Output of a DFT surrogate for real and hypothetical materials:

ML-r²SCAN run on CdAg2GeSe4 (Pna21), (100) surface plane finished: ionisation energy = 5.69 eV
ML-r²SCAN run on Zr(SeO3)2 (P21/c), (010) surface finished: ionisation energy = 7.30 eV
ML-r2SCAN+rVV10 run on Ba2CuInS4 (P21/m), (10-2) surface finished: ionisation energy = 3.90 eV
ML-r²SCAN run on InZnMgBiO6 (Pna21), (100) surface plane finished: ionisation energy = 6.45 eV
ML-r²SCAN run on Tl3Hg3Sb10Te3Se10S4 (P21/c), (100) surface finished: ionisation energy = 5.05 eV
ML-r²SCAN run on Rb2SrC2O6 (R-3m), (0001) surface plane finished: ionisation energy = 3.81 eV
ML-r2SCAN+rVV10 run on TlGeAsO6 (P2/m), (001) surface plane finished: ionisation energy = 7.51 eV
ML-r²SCAN run on TiYSbO6 (P42nm), (100) surface plane finished: ionisation energy = 7.63 eV